Formula, Method, VBO (film − the substrate) [eV]
"brownmillerite barium indate (100)/cubic calcium selenide (100) stack, coincidence cell 2", ML-r²SCAN+rVV10 with HSE06 band edges, 0.34
F-43m InP(100) on F-43m ZnSe(110), ML-r²SCAN+rVV10 with HSE06 band edges, 0.35
tetragonal magnesium silicon arsenide (110)/tetragonal magnesium fluoride (110) stack, ML-r²SCAN+rVV10 with HSE06 band edges, 6.28
rhombohedral strontium nitride iodide (0001)/silicon carbide (110) (F-43m) stack, ML-r²SCAN+rVV10 with HSE06 band edges, -0.06
tetragonal calcium molybdate (001)/cubic gallium arsenide (110) stack, ML-r²SCAN+rVV10 with HSE06 band edges, -3.96
β-PbF2(111)/tetragonal magnesium fluoride (101) stack, ML-r²SCAN+rVV10 with HSE06 band edges, 2.35
"orthorhombic silver sulfate (011)/monoclinic zirconia(11-1) stack, coincidence cell 2", ML-r²SCAN+rVV10 with HSE06 band edges, 0.34
"α-B6O(10-11)/cubic strontium titanate (110) stack, coincidence cell 2", ML-r²SCAN+rVV10 with HSE06 band edges, 1.99
orthorhombic Ba3P4(010)/cubic lead sulfide (100) stack, ML-r²SCAN+rVV10 with HSE06 band edges, 0.04
Cmme Pb2OClF(111) on P42/mnm GeO2(110), ML-r²SCAN+rVV10 with HSE06 band edges, 1.40
orthorhombic lanthanum gallate (100)/cubic indium phosphide (110) stack, ML-r²SCAN+rVV10 with HSE06 band edges, -2.79
fluorite calcium fluoride (111)/cubic magnesium selenide (100) stack, ML-r²SCAN+rVV10 with HSE06 band edges, -5.22